Estimates from a network trained on simulations for possibly hypothetical materials:

Crystal & Method & Remark & Result \\
\hline
amorphous Ge26Al5Se69 & ML-hybrid DFT (HSE06) & a learned potential made the glass & predicted energy gap excluding band tails 2.32 eV \\
Si$_{0.57}$La$_{0.22}$Sr$_{0.21}$O$_{1.68}$ glass & ML-DFT (r2SCAN) & a learned potential made the glass & predicted electronic band gap taking tail states into account 4.48 eV \\
Ga$_{0.09}$Si$_{0.07}$Te$_{0.61}$S$_{0.23}$ glass & ML-hybrid DFT (HSE06) & a learned potential made the glass & predicted energy gap excluding band tails 1.44 eV \\
Ga$_{0.13}$As$_{0.14}$Sb$_{0.35}$S$_{0.38}$ glass & ML-r2SCAN+D3 & a learned potential made the glass & predicted energy gap excluding band tails 1.32 eV \\
Sb$_{0.15}$Te$_{0.51}$Se$_{0.34}$ glass & ML-hybrid DFT (HSE06) & a learned potential made the glass & predicted energy gap excluding band tails 1.25 eV \\
Si$_{0.14}$As$_{0.32}$Te$_{0.34}$Se$_{0.2}$ glass & ML-hybrid DFT (HSE06) & a learned potential made the glass & predicted energy gap excluding band tails 1.78 eV \\
La$_{0.45}$Si$_{0.4}$Sc$_{0.08}$Sr$_{0.07}$O$_{1.665}$ glass & ML-DFT (r2SCAN) & a learned potential made the glass & predicted electronic band gap taking tail states into account 4.45 eV \\
amorphous Ga31Te13S56 & ML-hybrid DFT (HSE06) & a learned potential made the glass & predicted energy gap excluding band tails 2.18 eV \\
Ga$_{0.86}$Al$_{0.14}$O$_{1.5}$ glass & ML-DFT (r2SCAN) & a learned potential made the glass & predicted electronic band gap taking tail states into account 3.22 eV \\
As$_{0.08}$Sb$_{0.09}$Te$_{0.21}$Se$_{0.62}$ glass & ML-r2SCAN+D3 & a learned potential made the glass & predicted energy gap excluding band tails 1.15 eV \\
Ge$_{0.18}$S$_{0.82}$ glass & ML-hybrid DFT (HSE06) & a learned potential made the glass & predicted energy gap excluding band tails 3.22 eV \\
Ge$_{0.11}$Sb$_{0.1}$Se$_{0.79}$ glass & ML-hybrid DFT (HSE06) & a learned potential made the glass & predicted energy gap excluding band tails 2.02 eV \\
Ge$_{0.18}$Si$_{0.08}$Se$_{0.74}$ glass & ML-hybrid DFT (HSE06) & a learned potential made the glass & predicted energy gap excluding band tails 2.45 eV \\
Ga$_{0.35}$Sb$_{0.13}$S$_{0.52}$ glass & ML-hybrid DFT (HSE06) & a learned potential made the glass & predicted energy gap excluding band tails 2.45 eV \\
amorphous Si62Al26Ti12 oxide & ML-hybrid DFT (HSE06) & a learned potential made the glass & predicted electronic band gap taking tail states into account 4.55 eV \\
SiYO$_x$N$_y$ glass (Si:Y = 67:33, O:N = 77:23) & ML-hybrid DFT (HSE06) & a learned potential made the glass & predicted electronic band gap taking tail states into account 4.70 eV \\